Estimated by a model fitted to DFT

formula	space group	case	functional	remark	result
SiGe, ordered as zinc blende (the real alloy is random)	-	vacancy on the Si sublattice and Mg occupying one Si site on neighbouring sites	estimated HSE06	-	binding energy, neutral complex from neutral partners 1.04 eV
rutile TiO2	-	complex of a Ga atom occupying a Ti site and a Te_O substitution	surrogate HSE06	-	pair binding energy at total charge -1 0.4 eV
silicon	-	substitutional Sb on the Si site and an interstitial Na atom side by side	ML-HSE06	-	fixed-charge binding energy for Sb_Si(+1) + Na_i(+1) + 2 e⁻ → Sb_Si–Na_i(0) -0.05 eV
wurtzite AlN	P63mc	Se replacing a N atom next to an Al interstitial	ML-estimated HSE06	-	fixed-charge binding energy for Se_N(0) + Al_i(-1) → Se_N–Al_i(-1) 1.27 eV
wurtzite ZnO	-	vacancy of O next to interstitial Fe	surrogate HSE06	-	binding energy (positive if they attract) (v_O(0) + Fe_i(0) → v_O–Fe_i(0)) 0.55 eV
wurtzite GaN	P63mc	Ni_i defect immediately neighbouring Fe substituting for Ga	estimated HSE06	shallow levels aren't counted	+2/+1 level, VBM-referenced 0.53 eV
germanium	-	H_i-Li_i pair	ML-predicted HSE06	-	binding energy of the 0 complex 0.92 eV
CuAu-type InGaAs2	-	S on the As sublattice and O at a site normally held by As on neighbouring sites, an ordered alloy	ML-HSE06	shallow levels aren't counted	energy of the +2/0 transition below the conduction band bottom 0.13 eV
2H-WSe2	-	Ga_W-V_W complex	ML-predicted HSE06	-	binding energy (positive if they attract) (Ga_W(0) + v_W(0) → Ga_W–v_W(0)) 1.14 eV
4H-SiC	-	F on Si's site next to Mg on Si's site	ML-estimated HSE06	shallow levels aren't counted	energy of the +1/0 transition above the valence band top 1.04 eV
α-quartz SiO2	-	one C atom in place of a host O atom and substitutional Sb on the Si site side by side	ML-estimated HSE06	shallow levels aren't counted	transition level for -1/-3 relative to the VBM 7.11 eV
monoclinic HfO2	-	sodium on the hafnium site next to interstitial manganese	ML-HSE06	-	binding energy (positive if they attract) (Na_Hf(-1) + Mn_i(+4) → Na_Hf–Mn_i(+3)) 2.51 eV
zinc-blende GaP	-	nearest-neighbor pair of a Re atom occupying a Ga site and As in place of one Ga atom	ML-HSE06	-	binding energy (positive if they attract) (Fermi level at the conduction band's bottom) 0.27 eV
ZrO2	-	Co atom at an interstitial site [+2], tetragonal	ML-HSE06	-	hopping barrier for long-range diffusion 2.25 eV
CaF2	-	Br_F bound to a nearest-neighbour F vacancy in charge state +1, fluorite-type	estimated HSE06	-	migration barrier 1.82 eV
YOF	R-3m	interstitial ruthenium diffusion, rhombohedral, charge +2	ML-predicted r2SCAN	-	migration barrier 2.46 eV
Y3Al5O12	Ia-3d	interstitially diffusing C carrying total charge -2, garnet	ML-predicted HSE06	-	hopping barrier for long-range diffusion 1.62 eV
hafnon (HfSiO4)	-	Al on Si's site next to interstitial K	surrogate HSE06	-	association energy for Al_Si(-1) + K_i(+1) → Al_Si–K_i(0) 0.6 eV
quartz-type GeO2	-	complex of Cl at an interstitial site and Be on the Ge sublattice at nearest-neighbour separation	ML-estimated HSE06	-	binding energy (positive if they attract) (Fermi level at mid-gap) 3.29 eV
beta-Ga2O3	-	O interstitial beside a S atom occupying an O site	ML-HSE06	-	pair binding energy (S_O(0) + O_i(-2) → S_O–O_i(-2)) 0.48 eV
rutile SnO2	-	Li in place of one Sn atom paired with N replacing an O atom	surrogate HSE06	-	binding energy (positive if they attract) (Fermi level at the conduction band's bottom) -0.36 eV
Ru	P63/mmc	Al on Ru moving with a neighbouring V_Ru, hcp	ML-r2SCAN	-	migration energy 2.12 eV
wurtzite BeO	-	Fe_Be with a neighbouring V_Be in charge state -2	ML-estimated HSE06	-	kinetic barrier to long-range diffusion 2.06 eV
crystalline InGaZnO4, with Ga and Zn ordered in rows	-	Sn on the In sublattice in the first coordination shell of a single Na atom replacing Ga	ML-HSE06	shallow levels aren't counted	(+1/0) level measured from the valence band maximum 0.49 eV
α-Al2O3	-	Fe_Al substitution beside substitutional F on the O sublattice	estimated HSE06	-	energy released by the reaction F_O(+1) + Fe_Al(+2) → F_O–Fe_Al(+3) -0.89 eV
zinc-blende AlAs	-	one Hf atom in place of a host Al atom with Cl substituting for As as its nearest neighbour	estimated HSE06	-	E_B (neutral) 0.88 eV
hexagonal La2O3	-	nearest-neighbour configuration of one Ni atom in an interstitial position and substitutional As on the O site	ML-estimated HSE06	-	Fermi-level-dependent binding energy at the conduction band's bottom 0.57 eV
2H-MoS2	P63/mmc	N in place of one S atom beside In in place of one Mo atom	ML-estimated HSE06	-	binding energy (positive if they attract) (In_Mo(-2) + N_S(-1) → In_Mo–N_S(-3)) -0.73 eV
zinc blende ZnS	-	zinc-site aluminum complexed with a vanadium interstitial defect	ML-estimated hybrid DFT (HSE06)	shallow levels aren't counted	transition level ε(3+/2+) measured from the VBM 0.86 eV
cubic BAs	-	Si-on-As substitution next to the Ag-on-B substitution	ML-estimated HSE06	-	charge-conserving binding energy for Ag_B(+1) + Si_As(-1) → Ag_B–Si_As(0) 0.98 eV
cuprite (Cu2O)	-	first-neighbour pair formed by Cl occupying one O site and an interstitial Co atom	estimated HSE06	shallow levels aren't counted	ε(+1/0) measured down from the conduction band edge 1.01 eV
ZrSiO4	I41/amd	interstitial Pt atoms, q = +1, zircon-type	surrogate HSE06	-	activation energy for migration 0.7 eV